Estimated by a model fitted to DFT

Cu3Al (100) deposited on MgAg (110) was studied in ML-predicted r2SCAN+rVV10, where its work of separation equals 2.49 J m⁻².
Within ML-predicted r2SCAN+rVV10, P63/mmc ZrNi3(0001) on F-43m CdTe(111)A (remark: this method failed a lab check: work of separation) is found to have a work of separation of 1.7 J m⁻².